| compound | symmetry | system | theory | remark | result |
|---|---|---|---|---|---|
| Hg0.3125Cd0.6875Se0.375Te0.625/CdSe0.5625Te0.4375 on CdTe(001) | - | - | ML-HSE06 + SOC | this method failed a lab check | electron barrier from the first layer into the second 0.30 eV |
| Ti3Zn8CoCu2Pd10 | P1 | (-112) surface plane | ML-r2SCAN | - | surface energy 1.51 J/m2 |
| cesium iodate | Pmn21 | I interstitial migration, ion charge: 2, path: the easiest | ML-r2SCAN on a learned potential's paths | - | migration barrier 0.38 eV |
| Fm-3m CaF2(111) on Pnnm FeSe2(101) | - | - | ML-r2SCAN+rVV10 with HSE06 band edges | - | valence offset (film less substrate) -4.68 eV |